These calculated values have been blurred a little, so none is exact

HfO2 in Pca21, F on O's site next to a vacancy of O by approximate HSE06 → ε(0/1-) − E$_v$ 5.56 eV